Learned estimates of DFT results for possibly hypothetical materials (not simulated directly):

ML-r2SCAN+U run on Al2Cr3O12 (aluminum chromate) (P-1) finished: lead of parallel spins over the best other order = -2 meV per magnetic atom
ML-r2SCAN+U run on Gd7AlW8O32 (P6/mmm) finished: lead of parallel spins over the best other order = -1 meV per magnetic atom
ML-DFT-r2SCAN run on Zr8V2GaW2Au2C9 (P63/mmc) finished: lead of parallel spins over the best other order = -2 meV per magnetic atom
ML-DFT-r2SCAN run on ZnV2Se4 (Pmc21) finished: lead of parallel spins over the best other order = 7 meV per magnetic atom